A fitted model's guesses for real and hypothetical materials (not simulated directly):

With ML-hybrid DFT (HSE06), we obtain for the (121) surface of HfO2 in Pbca (from the bulk band edges) an ionisation energy of 8.3 eV.

Calculations on the TiAl(101)/LiGaO2(010) interface with ML-r2SCAN+rVV10 with HSE06 band edges yield an n-type barrier height of 0.8 eV.

With ML-DFT (r2SCAN), we obtain for AuGa3Sr2 in Fmmm a predicted band-gap energy of 0.0 eV.

With ML-DFT (r2SCAN), we obtain for As2Hf6Ir in P-62m a bare plasma frequency ω_pl of 3.5 eV.

With ML-r2SCAN+rVV10, we obtain for a (20-1)-oriented surface of Ba8GeN2 in C2/m a vacuum work function of 2.6 eV.

Calculations on a (011)-oriented surface of CaO4VY in Imma with ML-RPBE yield an E_ads(N) from RPBE of 0.4 eV.

Calculations on a neutral vacancy on the Rb sublattice in O12Pu3Rb5 in P-62m (Rb-rich) with ML-DFT (r2SCAN) yield a defect formation energy of 3.9 eV.

With ML-r2SCAN+rVV10, we obtain for the (01-12) surface of KMgNa2S4 in P-3m1 an ionisation energy of 3.8 eV.

Calculations on GaAs0.9375P0.0625/ZnSe0.8125Te0.1875 on GaP(110) with ML-HSE06 + spin-orbit coupling (remark: this method failed a lab check) yield a conduction band discontinuity ΔE_c (positive if higher in ZnSe0.8125Te0.1875) of 0.0 eV.

Calculations on BaBiCuP in P4/nmm with ML-r2SCAN+rVV10 yield a heat of formation of -0.7 eV/atom.

Calculations on AlNO4 in Pnma with ML-DFT (r2SCAN) yield a static relative permittivity of 5.7.

With ML-r2SCAN+rVV10, we obtain for the Fe(110)/MoO2(010) interface (remark: this method failed a lab check) a work of separation of 2.7 J/m2.

With ML-r2SCAN+rVV10 with HSE06 band edges, we obtain for Pm-3m YPd3(100) on Pna21 MgSiN2(100) (remark: this method failed a lab check) an n-type barrier height of 3.3 eV.

Calculations on Si0.96Ge0.04O2 glass with ML-DFT (r2SCAN) (remark: a learned potential made the glass) yield a zero-frequency dielectric constant of 3.8.

Calculations on Co35Fe38Zr27 glass with ML-DFT (r2SCAN) (remark: a learned potential made the glass) yield a formation energy of 0.0 eV/atom.

With ML-hybrid DFT (HSE06), we obtain for As3BiIn5Mg3P5 in C2/m a predicted band-gap energy of 0.8 eV.

Calculations on Ni3HgSe3SO16 in P-6m2 with ML-r2SCAN+rVV10 yield a compression modulus of 78 GPa.

Calculations on O6PuS2 in R3 with ML-r2SCAN+rVV10 yield a predicted band-gap energy of 0.9 eV.

With ML-DFT (r2SCAN), we obtain for a (21-1)-oriented surface of Ca2LiSi in P21/m a vacuum work function of 2.8 eV.

With ML-hybrid DFT (HSE06), we obtain for a Ga-for-P substitution in BiPSr2Zn in P21/m (remark: further charges may be stable) a trap level E_t − E_v (-/0) of 0.4 eV.

With ML-DFT (PBEsol), we obtain for B2CNi2Tm in I4/mmm a resistivity ρ at 300 K of 26 micro-ohm cm.

With ML-r2SCAN with HSE06's shift, we obtain for Ta0.52Hf0.44Al0.04O2.24 glass (remark: a learned potential made the glass; this method failed a lab check) a predicted optical band gap (Tauc) of 4.8 eV.

With ML-r2SCAN+rVV10, we obtain for the LaCuOSe(101) (P4/nmm)/HfSi2(021) (Cmcm) interface (remark: this method failed a lab check) a work of separation of 1.2 J/m2.

With ML-DFT (r2SCAN), we obtain for AsNaS2 in R-3 an optical dielectric constant of 4.9.

With ML-DFT (r2SCAN), we obtain for SiTaOxNy glass (Si:Ta = 92:8, O:N = 91:9) (remark: a learned potential made the glass) a formation energy of -2.7 eV/atom.

With ML-r2SCAN+rVV10, we obtain for a (20-1)-oriented surface of CuMgO6Si2 in P21/c a surface energy of 1.2 J/m2.

Calculations on C20H24AgN2O4 in P-1 with ML-r2SCAN+rVV10 yield a compression modulus of 14 GPa.

With ML-DFT (r2SCAN), we obtain for a (011)-oriented surface of BeSe4SiTl2 in Pc a surface energy of 0.2 J/m2.

With ML-hybrid DFT (HSE06), we obtain for Ba4Bi2MnNdO15Ru2 in P4/mmm (remark: 4f levels left out) a predicted band-gap energy of 0.1 eV.

With ML-DFT (r2SCAN), we obtain for Ag2In3Se9 in Immm a heat of formation of -0.3 eV/atom.

Calculations on AmO8RbW2 in C2/c with ML-DFT (r2SCAN) yield an effective hole mass of 23 m_e.

Calculations on a N-for-O substitution in H3NaO5S in Pna21 (in the growth that favours it most) with ML-r2SCAN with HSE06 band edges (remark: further charges may be stable) yield a defect formation enthalpy with the Fermi energy at midgap of 1.7 eV.